Machine-learning estimates for materials that may not exist (not first-principles results).

| Compound | Symmetry | Case | Functional | Remark | Result |
|---|---|---|---|---|---|
| Nb-Ta-La-O glass (cation ratio Nb:Ta:La = 47:38:15) | - | - | ML-r2SCAN+rVV10 | a learned potential made the glass | density ρ 5.86 g/cm3 |
| crystalline Fe3AuN4 on amorphous HfO2 with 4.5 O/nm² between them | - | - | ML-DFT-r2SCAN | a learned potential made the glass; this method failed a lab check | EWF 5.00 eV |
| Ag2ZnGeSe2S2 | C2 | Se-site vacancy (V_Se), in the growth limit that most favours this defect | ML-r2SCAN with HSE06 band edges | further charges may be stable | defect formation energy at mid-gap 1.52 eV |
| Zn3MoO6 | P1 | - | ML-r2SCAN+U | - | hole effective mass 3.16 m0 |
| LiPO3 | R-3c | - | ML-r2SCANh | without LO-TO splitting | highest optical phonon frequency at Γ 1191 cm⁻¹ |
| Yb2Pd3Al9 | C2/c | - | ML-DFT-r2SCAN | - | formation enthalpy -0.71 eV per atom |
| BiCu7Sc6O14 | R-3 | (0001) facet | ML-DFT-r2SCAN | - | ionization potential 4.47 eV |
| FrV4InNi3F30 | I-4m2 | - | ML-r2SCAN+U+rVV10 | - | modulus of elasticity in shear 17.4 GPa |
| ZrTe2 contact to ML ZrNCl | - | - | ML-r2SCAN+rVV10 with HSE06 band edges | this method failed a lab check | electron injection barrier 0.40 eV |
| ScMn2AlC | Cmcm | - | ML-DFT-r2SCAN | - | ħω_p 2.29 eV |
| BaCa2O3 | P-3m1 | (01-13) facet | ML-DFT-r2SCAN | - | γ_surf 0.61 J m⁻² |
| TiNbSe4 | P2/m | (111) surface | an ML model of the study of adsorption in HSE06 (starting from r2SCAN's structures) | - | ΔE_H* (HSE06) 0.26 eV |
| Ti2Al3CrN6 | P2_1 | (001) facet | ML-DFT-r2SCAN | - | r²SCAN adsorption energy of H -0.70 eV |
| Ca4Pd21Au4 | Cm | (100) facet | ML-DFT-r2SCAN | - | vacuum work function 4.42 eV |
| YMnC2 | Amm2 | - | ML-DFT-r2SCAN | - | formation enthalpy -0.31 eV per atom |
| Na2LiVO4 | P-1 | - | ML-DFT-HSE06 | - | predicted band-gap energy 5.63 eV |